Surrogate-model predictions

crystal & theory & remark & work of separation W_sep [J/m²] \\
\hline
trigonal CaMg₂Sb₂(0001)/rhombohedral barium hexafluorogermanate (11-20) & estimated r2SCAN+rVV10 & - & 0.5 \\
Ca(001) on Nb-ended Nb2AlC(0001) (211 MAX structure) & estimated r2SCAN+rVV10 & this method has passed no lab check, and failed one on pairs that react & 2.23 \\
hexagonal YGa₂(0001)/face-centered cubic gold(110) & estimated r2SCAN+rVV10 & - & 3.21 \\
wurtzite-stannite Cu₂HgSiSe₄(010)/α-CaF₂(111) & estimated r2SCAN+rVV10 & - & 0.28 \\